Crystal  Method  Remark  Estimated Tauc gap [eV]
a-Ta0.8Ba0.12Ti0.08Ox  ML-r2SCAN with HSE06's shift  a learned potential made the glass; this method failed a lab check  4.57
amorphous C66La34 oxynitride with 32% N  ML-r2SCAN with HSE06's shift  a learned potential made the glass; this method failed a lab check  4.18
a-La0.59Si0.27Nb0.14Ox  ML-r2SCAN with HSE06's shift  a learned potential made the glass; this method failed a lab check  4.90
amorphous Ge26Sb34Ti34Se6  ML-r2SCAN with HSE06's shift  a learned potential made the glass; this method failed a lab check  1.55
amorphous La71Al29 oxide  ML-r2SCAN with HSE06's shift  a learned potential made the glass; this method failed a lab check  5.26
a-P0.92Al0.08Ox  ML-r2SCAN with HSE06's shift  a learned potential made the glass; this method failed a lab check  7.40
a-Te0.43Sb0.41Ge0.16  ML-r2SCAN with HSE06's shift  a learned potential made the glass; this method failed a lab check  0.40
a-Se0.69In0.11Ag0.11As0.09  ML-r2SCAN with HSE06's shift  a learned potential made the glass; this method failed a lab check  1.01
amorphous Sr59Si25C16 oxynitride with 16% N  ML-r2SCAN with HSE06's shift  a learned potential made the glass; this method failed a lab check  4.46
amorphous K59Si29Zr7B5 oxynitride with 50% N  ML-r2SCAN with HSE06's shift  a learned potential made the glass; this method failed a lab check  3.34
amorphous Ge48Ga23Se29  ML-r2SCAN with HSE06's shift  a learned potential made the glass; this method failed a lab check  0.77
a-S0.55Na0.45  ML-r2SCAN with HSE06's shift  a learned potential made the glass; this method failed a lab check  2.72
amorphous Hf55Al23Ta22 oxide  ML-r2SCAN with HSE06's shift  a learned potential made the glass; this method failed a lab check  5.00
amorphous Sn82Zr16Ge2 oxide  ML-r2SCAN with HSE06's shift  a learned potential made the glass; this method failed a lab check  2.75
amorphous Ta74Ga19Si7 oxide  ML-r2SCAN with HSE06's shift  a learned potential made the glass; this method failed a lab check  4.79
a-Te0.52In0.26As0.18Ge0.04  ML-r2SCAN with HSE06's shift  a learned potential made the glass; this method failed a lab check  0.76